1. Na(110)/MgAg(110) interface: ML-r2SCAN+rVV10 junction contact potential -1.2 eV
2. PtGe(001)/ZrN(100) interface: ML-r2SCAN+rVV10 junction contact potential 2.7 eV
3. Al(100)/ZrIr3(100) interface: ML-r2SCAN+rVV10 junction contact potential -0.8 eV
4. P63/mmc AuSn(10-10) on Cmcm ZrTe5(010): ML-r2SCAN+rVV10 junction contact potential -0.2 eV
5. Fm-3m Pt(100) on Cmcm ZrSi(010), fit 3: ML-r2SCAN+rVV10 junction contact potential 1.3 eV
6. VIr3(100)/Ru(0001) interface: ML-r2SCAN+rVV10 junction contact potential 0.1 eV
7. PtCoO2(01-12)/HfSi(110) interface: ML-r2SCAN+rVV10 junction contact potential 1.2 eV
8. SrGa4(103)/Ta2GaC(0001) interface: ML-r2SCAN+rVV10 junction contact potential -1.0 eV
9. VN(100)/cubic TaN(100) interface, coincidence cell 2: ML-r2SCAN+rVV10 junction contact potential 0.7 eV
10. TiAl(001)/Nb3Ge(100) interface: ML-r2SCAN+rVV10 junction contact potential 0.7 eV
11. TaC(100)/W2B(211) interface: ML-r2SCAN+rVV10 junction contact potential -1.3 eV
12. TiRe(100)/NiSi(001) interface, coincidence cell 3: ML-r2SCAN+rVV10 junction contact potential 0.0 eV